Formula & Method & Remark & Unrelaxed work of separation [J/m²] \\
\hline
AgMg on amorphous Al2O3 with 4.5 O/nm² between them & ML-r2SCAN & a learned potential made the glass & 3.38 \\
TaZr/a-HfO2 gate stack & ML-r2SCAN & a learned potential made the glass & 3.48 \\
crystalline HfMoC2/a-HfO2 gate stack & ML-r2SCAN & a learned potential made the glass & 1.99 \\
crystalline TiZrC2/a-ZrO2 gate stack, interfacial oxygen 4.5 nm⁻² & ML-r2SCAN & a learned potential made the glass & 4.19 \\